Learned estimates of DFT results (not first-principles results)

CaIn2F8 in P-1 by ML-DFT-HSE06 → estimated band-gap energy 6.44 eV
ScFe2Zn2 in I4/mmm by ML-DFT-r2SCAN → electron-phonon resistivity at 300 K 20.2 μΩ-cm
Zr3Se4 in Immm by ML-DFT-r2SCAN → mean linear CTE at 300 K 12.0 ppm/°C
single-layer HfS2 supported on Al(100) by ML-r2SCAN+rVV10 → unrelaxed work of separation W_sep 0.39 J m⁻²
YMnAlS4 in Imma by ML-DFT-r2SCAN → modulus of rigidity (G) 33.6 GPa
SrZnMo2O8 in P21 by ML-DFT-HSE06 → ε∞ 3.16
CdS0.25Se0.375O0.375/Al0.3125In0.6875As grown on GaSb(001) by ML-HSE06+SOC (remark: this method failed a lab check) → valence band lineup (first layer measured from the second layer) -0.80 eV
AlMoPd10 in Fd-3m by ML-DFT-r2SCAN → modulus of rigidity (G) 70 GPa
K9Bi2Li6 in P3m1 by ML-r2SCAN+rVV10 → estimated band-gap energy 0.00 eV
t-ZrO2(001)/monoclinic BiPO4(010) by ML-r2SCAN+rVV10 (remark: this method failed a lab check) → interface separation energy 1.21 J m⁻²
Zn(0001) deposited on spinel-type ZnGa2O4(001) by ML-r2SCAN+rVV10 with HSE06 band edges → Schottky barrier Φn 0.79 eV
ScAg2Sn in P3m1 by ML-DFT-r2SCAN → ΔHf -0.30 eV per atom